Values estimated by a neural network (not simulated directly).

ML-r2SCAN predicts that a (101̄0)-oriented surface of KSi₄Se₈ (P6̄m2, no. 187) has an IP of 5.05 eV.
ML-r²SCAN+rVV10 gives C₂₄H₁₄F₁₂P₄O₈Rh₂ (P1̄, no. 2) a me* of 6.2 m_e.
ML-r2SCAN gives Y₅ScPd₆ (R3m, no. 160) an E_form of -0.85 eV per atom.
ML-r2SCAN gives a (010)-oriented surface of NdTaC₂ (Pnma, no. 62) a vacuum work function of 3.25 eV.
ML-r²SCAN+U on a learned potential's paths gives Ho vacancy diffusion in Ho₃Lu₄U₂Zn₃P₃O₁₅ (P2₁2₁2₁, no. 19) (ion charge: 3, path: the easiest) an activation barrier for hopping of 2.68 eV.
ML-r²SCAN+U predicts that cubic perovskite barium manganite (at 300 K) has a lattice thermal conductivity without isotope scattering of 8.9 W/(m K).
ML-HSE06+SOC predicts that the In₀.₇₅Al₀.₂₅As/GaAs₀.₅Sb₀.₅ heterojunction (substrate: InP(001)) (remark: this method failed a lab check) has a conduction-band edge of GaAs₀.₅Sb₀.₅ above that of In₀.₇₅Al₀.₂₅As of 0.30 eV.
ML-r2SCAN predicts that KLiReF₆ (P3̄1c, no. 163) has a valence-band hole effective mass of 38 m_e.